orthorhombic Sc3AsN (space group Cmcm, No. 63), (100) facet by ML-RPBE -> adsorption energy of N by RPBE -2.3 eV